Estimated by a model fitted to DFT

crystal & space group & system & method & remark & result \\
\hline
bixbyite In$_2$O$_3$ & - & Fe$_{i}$-Sn$_{In}$ complex & ML-estimated HSE06 & shallow levels aren't counted & charge-state transition level (+2/+3) referenced to the VBM 1.55 eV \\
α-Al2O3 & R-3c & C on O's site next to Li on Al's site & surrogate HSE06 & shallow levels aren't counted & charge-state transition level (+2/+3) referenced to the VBM 1.98 eV \\
4H-SiC & - & Co$_{i}$-Pd$_{Si}$ complex & ML-HSE06 & shallow levels aren't counted & charge-state transition level (0/+1) referenced to the VBM 0.99 eV \\
rhombohedral perovskite LaAlO$_3$ & - & Mg$_{La}$-I$_{O}$ complex & ML-HSE06 & shallow levels aren't counted & charge-state transition level (+2/+4) referenced to the VBM 0.32 eV \\
zinc-blende GaP & F-43m & Al on Ga's site next to interstitial Mn & estimated HSE06 & shallow levels aren't counted & charge-state transition level (0/+1) referenced to the VBM 1.27 eV \\
ZnO & - & Ti$_{Zn}$-Ga$_{Zn}$ complex & ML-predicted HSE06 & shallow levels aren't counted & charge-state transition level (+2/+3) referenced to the VBM 1.88 eV \\
baddeleyite (ZrO$_2$) & - & O$_{i}$-Y$_{Zr}$ complex & ML-HSE06 & shallow levels aren't counted & charge-state transition level (-3/-1) referenced to the VBM 2.65 eV \\
cubic Y2O3 & Ia-3 & Zn on Y's site next to interstitial C & ML-estimated HSE06 & shallow levels aren't counted & charge-state transition level (-3/-2) referenced to the VBM 4.37 eV \\